| formula | theory | remark | result |
|---|---|---|---|
| KNbO3/Sr0.5Ca0.5Zr0.5Hf0.5O3 on SrZrO3(001) | an ML model of a dielectric-dependent hybrid with spin–orbit coupling | this method failed a lab check | conduction band offset ΔEc (positive if lower in KNbO₃) 2.8 eV |
| BiIn0.75Lu0.25O3/KTaO3 on SrTiO3(001) | an ML model of a dielectric-dependent hybrid with spin–orbit coupling | this method failed a lab check | conduction band offset ΔEc (positive if lower in BiIn₀.₇₅Lu₀.₂₅O₃) -0.9 eV |
| Ba₀.₅Sr₀.₅ZrO₃/LaInO₃ heterojunction, strained to Ca₀.₅Pb₀.₅HfO₃ (001) | an ML model of a dielectric-dependent hybrid with spin–orbit coupling | this method failed a lab check | conduction band offset ΔEc (positive if lower in Ba₀.₅Sr₀.₅ZrO₃) 0.0 eV |
| β-Al₀.₇₅In₀.₂₅GaO₃/β-Al₀.₅Ga₁.₅O₃ heterojunction, strained to β-Al₀.₇₅In₀.₅Ga₀.₇₅O₃ (001) | an ML model of a dielectric-dependent hybrid with spin–orbit coupling | this method failed a lab check | conduction band offset ΔEc (positive if lower in β-Al₀.₇₅In₀.₂₅GaO₃) -0.1 eV |
| KTaO₃/LaSc₀.₇₅Y₀.₂₅O₃ heterojunction, strained to KTa₀.₇₅Nb₀.₂₅O₃ (001) | an ML model of a dielectric-dependent hybrid with spin–orbit coupling | this method failed a lab check | conduction band offset ΔEc (positive if lower in KTaO₃) 2.7 eV |
| SrZr₀.₂₅Hf₀.₇₅O₃/Ba₀.₅Pb₀.₅Zr₀.₅Ge₀.₅O₃ heterojunction, strained to Sr₀.₅Ca₀.₅Hf₀.₂₅Sn₀.₇₅O₃ (001) | an ML model of a dielectric-dependent hybrid with spin–orbit coupling | this method failed a lab check | conduction band offset ΔEc (positive if lower in SrZr₀.₂₅Hf₀.₇₅O₃) -0.9 eV |
| La₀.₅Y₀.₅Al₀.₅In₀.₅O₃/YGa₀.₇₅Lu₀.₂₅O₃ heterojunction, strained to KTaO₃ (001) | an ML model of a dielectric-dependent hybrid with spin–orbit coupling | this method failed a lab check | conduction band offset ΔEc (positive if lower in La₀.₅Y₀.₅Al₀.₅In₀.₅O₃) -0.2 eV |
| SrTiO₃/PbHf₀.₂₅Ge₀.₇₅O₃ heterojunction, strained to SrTiO₃ (001) | an ML model of a dielectric-dependent hybrid with spin–orbit coupling | this method failed a lab check | conduction band offset ΔEc (positive if lower in SrTiO₃) 0.2 eV |
| β-Al₁.₂₅Ga₀.₇₅O₃/β-Al₁.₂₅In₀.₂₅Ga₀.₅O₃ heterojunction, strained to β-Ga₂O₃ (2̄01) | an ML model of a dielectric-dependent hybrid with spin–orbit coupling | this method failed a lab check | conduction band offset ΔEc (positive if lower in β-Al₁.₂₅Ga₀.₇₅O₃) -0.2 eV |
| LaScO₃/PbTiO₃ heterojunction, strained to BiScO₃ (001) | an ML model of a dielectric-dependent hybrid with spin–orbit coupling | this method failed a lab check | conduction band offset ΔEc (positive if lower in LaScO₃) -2.8 eV |
| Y₀.₅Bi₀.₅ScO₃/Sr₀.₅Pb₀.₅Sn₀.₅Ti₀.₅O₃ heterojunction, strained to SrZr₀.₅Ti₀.₅O₃ (001) | an ML model of a dielectric-dependent hybrid with spin–orbit coupling | this method failed a lab check | conduction band offset ΔEc (positive if lower in Y₀.₅Bi₀.₅ScO₃) -0.6 eV |
| PbZrO3/LaScO3 on SrSnO3(001) | an ML model of a dielectric-dependent hybrid with spin–orbit coupling | this method failed a lab check | conduction band offset ΔEc (positive if lower in PbZrO₃) 1.9 eV |